Estimated by a model fitted to DFT

Q: What does ML-estimated r²SCAN+rVV10 give for I41md TaAs(103) on Fm-3m TiC(100)?
A: The work of interfacial separation is 1.28 J/m².